an ML model of an optimally tuned hybrid with spin-orbit coupling predicts that trigonal Ba2CaO6 in P3 has an estimated band-gap energy of 6.1 eV.

ML-r2SCAN+rVV10 predicts that trigonal Cl6CsInSn in P312 has a conduction-band effective mass of 1.2 m₀.

ML-r2SCAN+rVV10 gives orthorhombic BeIn2S4 in Pnma a conduction-band effective mass of 0.4 m₀.

ML-r²SCAN gives Al3Mg/a-ZrO2, with 7 O/nm² at the interface (remark: a learned potential made the glass; this method failed a lab check) a metal gate effective work function of 3.5 eV.

ML-r2SCAN+rVV10 predicts that triclinic C10H18MgBr12O6 in P-1 has a hole mass of 8 m₀.

ML-r²SCAN gives melt-quenched amorphous Co52Si34P14 (remark: a learned potential made the glass) a ρ of 6.6 g/cc.

ML-r2SCAN+rVV10 predicts that Au(001) in contact with Sr-terminated orthorhombic perovskite-type SrHfO3(010) (remark: this method failed a lab check) has a reversible work per unit area to separate the interface into two free surfaces of 0.9 J/m2.

ML-r²SCAN gives trigonal MgPt2Sr6 in P-31m a bulk modulus B of 22 GPa.

ML-r2SCAN with HSE06 band edges predicts that the P_O defect in tetragonal Ge3O4 in P4_2/mbc (remark: further charges may be stable) has a (0/1+) donor level above the valence band of 0.8 eV.

ML-r2SCAN+rVV10 gives a Fe(110) contact to 1L-α-In2Se3 (octahedral In down) a work of adhesion W_adh for rigid separation of 3.9 J/m2.

ML-r²SCAN predicts that a PdSn3/AlN(000-1) Schottky contact has an interface energy per unit area of 1.7 J/m2.

ML-r2SCAN+rVV10 with HSE06 band edges gives P63mc ZnO(10-10) on Pm-3m SrTiO3(100) a valence band offset E_v(ZnO) − E_v(SrTiO3) of 0.1 eV.

ML-r²SCAN gives orthorhombic As2Rh in Pnnm (remark: without LO-TO splitting) a maximum zone-center phonon frequency (no LO-TO splitting) of 281 cm-1.

ML-HSE06 + SOC gives AlxGa1−xSb (x = 0.125)/InxGa1−xSb (x = 0.5), strained to InP (001) (remark: this method failed a lab check) a valence band offset E_v(Al0.125Ga0.875Sb) − E_v(In0.5Ga0.5Sb) of -0.2 eV.

ML-r2SCAN+rVV10 with HSE06 band edges predicts that the Ba_As defect in tetragonal As2Ba4S in I-42d (remark: further charges may be stable) has a (0/1+) donor level above the valence band of 1.2 eV.

ML-r²SCAN predicts that tetragonal Mg7N9PaS2 in P4/mbm has an electronic contribution to the dielectric constant of 6.1.

ML-r²SCAN gives monoclinic B5Mn4Ti2 in C2/m an electron-phonon resistivity at 300 K of 43 μΩ cm.

ML-r2SCAN+rVV10 predicts that orthorhombic As2Ca5OPt in Cmc2_1 has a hole mass of 0.6 m₀.

ML-r2SCAN with HSE06's shift gives melt-quenched amorphous Ca0.62Si0.38O0.4N0.653 (remark: a learned potential made the glass; this method failed a lab check) an estimated Tauc band gap of 3.8 eV.

ML-r2SCAN+rVV10 gives the v_S^0 defect in monoclinic AgLuS3Sr in C2/m (μ_S at the S-rich limit) a formation energy of 2.7 eV.

an ML model of a dielectric-dependent hybrid + SOC gives KNbO3/KxAg1−xNbO3 (x = 0.5), strained to AgTa0.25Nb0.75O3 (001) (remark: this method failed a lab check) a valence band offset E_v(KNbO3) − E_v(K0.5Ag0.5NbO3) of -0.4 eV.

ML-r2SCAN+rVV10 predicts that trigonal BTe in P-3m1 has a hole mass of 0.4 m₀.

ML-r2SCAN+rVV10 predicts that TiN(001) in contact with Fe2P-type Pd2Si(0001) (remark: this method failed a lab check) has a reversible work per unit area to separate the interface into two free surfaces of 1.8 J/m2.

ML-r2SCAN+rVV10 with HSE06 band edges predicts that AlGaAs2(001) [zincblende (100)] on an orthorhombic CsPbBr3(010) substrate has a valence band offset E_v(AlGaAs2) − E_v(CsPbBr3) of 0.4 eV.

ML-r²SCAN gives orthorhombic CuS4Sn3 in Cmmm an electron-phonon resistivity at 300 K of 65 μΩ cm.

ML-r2SCAN with HSE06 band edges predicts that a RhSn2/AlN(10-10) Schottky contact (remark: this method failed a lab check) has an electron barrier height of 2.9 eV.

ML-r2SCAN+rVV10 with HSE06 band edges predicts that AgCl(100) on a Bi2Se3(0001) substrate has a valence band offset E_v(AgCl) − E_v(Bi2Se3) of 0.1 eV.

ML-r2SCAN+rVV10 predicts that a MoSi2(110) contact to 1L-MoSSe (S side down) has a work of adhesion W_adh for rigid separation of 1.0 J/m2.

ML-r²SCAN gives the (110) tetragonal Au2BaZr2 surface in P4/nmm an E_vac − E_F of 3.0 eV.

ML-r²SCAN gives monoclinic Ga16IrPt3Rh12 in Pm an estimated band-gap energy of 0.0 eV.

ML-HSE06 predicts that the (10-10) hexagonal Ag2HfO3 surface in P6_3cm (from the bulk band edges) has an E_vac − E_VBM of 6.5 eV.

ML-RPBE gives the (102) tetragonal OsPtRh2 surface in P4/mmm a nitrogen adsorption energy calculated with the RPBE functional of -0.6 eV.